Estimates, from a fitted model

# ML-estimated total thermal conductivity [W/(m K)]; ML-estimated linear thermal expansion coefficient [10⁻⁶/K]; ML-estimated Debye characteristic temperature [K]; ML-estimated modulus of rigidity [GPa]
Cd6Ta2Yb3Sb6P4 | 1.4 10.0 191 25
Li2W2N0.2O6.8 | 1.8 15.0 332 31
ZnN [Pbca] | 7.8 10.2 450 69
NBr3 | 1.3 36.1 121 5.0
Fe0.94Nd0.06BO3 | 10 7.3 619 74
CuZrBa | 4.1 15.0 156 12
YGaSb2 | 15 13.2 246 31
ZnRh5Te | 19 10.7 300 70
Zr2Ca3O7 | 3.1 10.0 591 79
Fe3TbC3 | 5.7 10.1 463 80
Zr1.86CuTe3.92H0.08 | 1.2 12.3 188 22
CaGeN2 [Pna21] | 12 6.6 514 62
Ir2CuLi | 67 11.6 314 90
Zr1.6Hf0.4Fe [I4/mcm] | 11 9.5 251 27
Rh4BaSe8 [C2/m] | 1.4 11.4 248 38
Ag5RbTe3 | 0.19 27.6 136 11